These calculated values have been blurred a little, so none is exact

According to approximate HSE06, the first-neighbour pair formed by substitutional F on the N site and the F interstitial in wurtzite GaN (space group P63mc) (remark: F_i can rearrange into a lower defect) has a binding energy at E_F = the conduction band's bottom of 2.13 eV. According to approximate HSE06, the zirconium vacancy beside a F_O substitution in zircon, ZrSiO4 (remark: the host may rearrange around F_O–v_Zr(+1); the host may rearrange around v_Zr(0)) has a fixed-charge binding energy (q = +1) of 1.61 eV. According to approximate HSE06, the nearest-neighbour pair of one O atom in place of a host As atom and a vacancy on the Ga sublattice in cubic GaAs (remark: v_Ga can rearrange into a lower defect) has a complex binding energy, O_As(+1) + v_Ga(-1) → O_As–v_Ga(0) of 1.44 eV. According to approximate HSE06, P on Si's site next to P on Si's site in HfSiO4 (space group I41/amd) has an energy lowering upon pairing, P_Si(-1) + P_Si(+1) → P_Si–P_Si(0) of -0.13 eV. According to approximate HSE06, Cl at a site normally held by S adjacent to the N-on-S substitution in 2H-MoS2 (space group P63/mmc) has a binding energy (positive if they attract) (Cl_S(0) + N_S(-1) → Cl_S–N_S(-1)) of 0.21 eV. According to approximate HSE06, N on the O sublattice paired with the Si_Ga substitutional defect at nearest-neighbour distance in InGaZnO4 (space group P2/m) (an ordered alloy) has a binding energy of the complex formed via N_O(-1) + Si_Ga(+1) → N_O–Si_Ga(0) of 1.09 eV. According to approximate HSE06, nitrogen on the oxygen site paired with tin at an indium site in bixbyite In2O3 (space group Ia-3) (remark: the host may rearrange around N_O–Sn_In(+3)) has a fixed-charge binding energy (q = +3) of -0.16 eV. At the approximate HSE06 level, substitutional yttrium on the zirconium sublattice beside a strontium atom occupying a hafnium site in HfZrO4 (space group Pc) (an ordered alloy) (remark: the host may rearrange around Sr_Hf–Y_Zr(0); the host may rearrange around Sr_Hf(+1)) shows a binding energy of the complex formed via Sr_Hf(+1) + Y_Zr(-1) → Sr_Hf–Y_Zr(0) of 0.33 eV. At the approximate HSE06 level, the 1NN complex of Li occupying one Ga site with N on the O sublattice in β-Ga2O3 (space group C2/m) shows a stabilization energy of the pair in Li_Ga(-2) + N_O(-1) → Li_Ga–N_O(-3) of -1.48 eV. According to approximate HSE06, Sb on Si's site next to a vacancy of Ge in zinc-blende SiGe (an ordered alloy) (remark: Sb_Si–v_Ge(-1) can rearrange into a lower defect; Sb_Si–v_Ge can rearrange into a lower defect; v_Ge(-2) can rearrange into a lower defect) has a defect-pair binding energy for Sb_Si(+1) + v_Ge(-2) → Sb_Si–v_Ge(-1) of 1.69 eV. According to approximate HSE06, a single Sn atom replacing In adjacent to the P monovacancy in zinc-blende InP (space group F-43m) has a fixed-charge binding energy (q = 0) of 0.74 eV. According to approximate HSE06, Al on Zn's site next to a vacancy of Zn in zinc-blende ZnTe has a binding energy (Fermi level at mid-gap) of 0.46 eV.